Machine-learning estimates, not calculations

Q: What does surrogate r2SCAN+rVV10 give for rock-salt NaI (110) deposited on rhombohedral RbNdSe2 (10-14)?
A: The ideal work of separation is 0.4 J/m2.

Q: What does surrogate r2SCAN+rVV10 give for hexagonal WC (10-11) deposited on tetragonal PrSF (001) (remark: this method failed a lab check: work of separation)?
A: The ideal work of separation is 2 J/m2.